Machine-learning estimates, not calculations

Within ML-r2SCAN+rVV10, Ni3C (11-23) covered by NbAs (103) is found to have a W_sep of 3.13 J/m^2.

Pm-3m NiAl(110) on F-43m GaSb(110) was studied in ML-r2SCAN+rVV10 (remark: this method failed a lab check: work of separation), where its W_sep equals 1.4 J/m^2.

Within ML-r2SCAN+rVV10, TmMg (110) covered by AuSn (0001) is found to have a W_sep of 2.97 J/m^2.

Within ML-r2SCAN+rVV10, Pm-3m YPd3(111) on Fm-3m Co2MnSi(111) is found to have a W_sep of 3.35 J/m^2.

Within ML-r2SCAN+rVV10, LaRh (001) covered by ZrTe2 (0001) is found to have a W_sep of 1.31 J/m^2.

Within ML-r2SCAN+rVV10, B13C2 (01-12) covered by SrPd5 (10-10) is found to have a W_sep of 4.19 J/m^2.

Within ML-r2SCAN+rVV10, V2O5 (001) covered by ZrSi2 (010) (remark: this method failed a lab check: work of separation) is found to have a W_sep of 2.84 J/m^2.

Within ML-r2SCAN+rVV10, PtGe (001) covered by Zn (0001) is found to have a W_sep of 1.73 J/m^2.